Estimates, from a fitted model

For each compound: ML-estimated Vickers hardness [gigapascals]; ML-estimated energy of formation [eV/atom]; ML-estimated melting point [K]; ML-estimated Debye temperature [K]; ML-estimated Young's modulus [GPa]
Ce0.9947Rh0.0053: 0.248 -0.09 737 134 29.9
N0.75Bi0.25: 2.77 0.71 668 238 68
Co2Ge0.3Si0.7: 9.3 -0.37 1485 456 250
TaPrLu2O7: 9.4 -3.7 2425 408 208
Ti0.246V0.574Ta0.1Al1.08 [#123]: 6.0 -0.33 1748 546 215
Ta2Ti3Mn3Zn6S9: 2.97 -1.0 1447 322 113
Sc2Rh2Pd4B: 6.3 -0.80 1684 309 189
Ca2N3: 4.42 -0.64 1244 462 98